Properties predicted by machine learning (not calculations):

ML-r²SCAN predicts that NaAuI₄O₁₂ (C2, #5) has a band center of the strongest IR absorption of 672 1/cm.
ML-r²SCAN predicts that VSrBiO₅ (P2₁/c, #14) has a band center of the strongest IR absorption of 769 1/cm.
ML-r²SCAN predicts that MgCaPF (P4/nmm, #129) has a band center of the strongest IR absorption of 276 1/cm.
ML-r²SCAN predicts that TiSrSi₃O₉ (P6̄c2, #188) has a band center of the strongest IR absorption of 888 1/cm.
ML-PBEsol+U gives W₂Ba₃O₇ (Fmmm, #69) a band center of the strongest IR absorption of 458 1/cm.
ML-r2SCAN+rVV10 and r2SCAN gives MgHgZn2S4 (I-42m) a band center of the strongest IR absorption of 304 1/cm.
ML-r²SCAN gives Nb₄CaSrP₄O₂₂ (Cc, #9) a band center of the strongest IR absorption of 891 1/cm.
ML-r²SCAN gives WAlInO₆ (P3̄1c, #163) a band center of the strongest IR absorption of 479 1/cm.
ML-r2SCAN+rVV10 and r2SCAN predicts that K₃TeBr (Pnma, #62) has a band center of the strongest IR absorption of 115 1/cm.
ML-r²SCAN gives Sr₄Ba₃IClF₁₂ (P2₁/c, #14) a band center of the strongest IR absorption of 230 1/cm.
ML-r²SCAN predicts that monoclinic lithium hexafluorozirconate (P2₁/c, #14) has a band center of the strongest IR absorption of 414 1/cm.
ML-r²SCAN predicts that Bi₂FeO₄I (C2, #5) has a band center of the strongest IR absorption of 331 1/cm.
ML-r²SCAN gives Al₄Y₂Ba₆O₁₅ (C2, #5) a band center of the strongest IR absorption of 731 1/cm.
ML-r²SCAN predicts that Li3B3O4(OH)4 (Cc) has a band center of the strongest IR absorption of 2512 1/cm.
ML-r²SCAN gives strontium aluminosilicate (Pnnm, #58) a band center of the strongest IR absorption of 949 1/cm.
ML-r2SCAN+rVV10 and r2SCAN gives Ag₆UYBa₃GeSe₁₀ (P1̄, #2) a band center of the strongest IR absorption of 143 1/cm.
ML-r2SCAN+rVV10 and HSE06 predicts that CuK₂Cl₄ (Cmce, #64) has a band center of the strongest IR absorption of 256 1/cm.
ML-r2SCAN+rVV10 and r2SCAN predicts that Rb₃OCl (Cccm, #66) has a band center of the strongest IR absorption of 215 1/cm.
ML-r2SCAN+rVV10 and r2SCAN gives molybdenum difluoride dioxide (Pmc2₁, #26) a band center of the strongest IR absorption of 720 1/cm.
ML-r²SCAN predicts that BiRhSe (P2₁3, #198) has a band center of the strongest IR absorption of 179 1/cm.
ML-r2SCAN+rVV10 and r2SCAN gives LaHfO₆As (P2/c, #13) a band center of the strongest IR absorption of 629 1/cm.
ML-r²SCAN gives silver(II) nitrate (P2₁/c, #14) a band center of the strongest IR absorption of 1379 1/cm.
ML-r²SCAN gives ZnGeSe₃ (Amm2, #38) a band center of the strongest IR absorption of 235 1/cm.